Surrogate-model predictions

{"formula": "monoclinic HfO2", "case": "phosphorus–silicon complex (PHf–SiHf)", "xc": "ML-estimated HSE06", "remark": "shallow levels aren't counted", "transition level above valence band (-1/-2) [eV]": 5}
{"formula": "3C-SiC", "sg": "No. 216", "case": "migration of the cobalt interstitial, +3 charge state", "xc": "surrogate HSE06", "migration barrier [eV]": 3.4}
{"formula": "alpha-Al2O3", "case": "lithium–titanium complex (LiAl–TiAl)", "xc": "surrogate HSE06", "remark": "shallow levels aren't counted", "transition level above valence band (0/-1) [eV]": 1.02}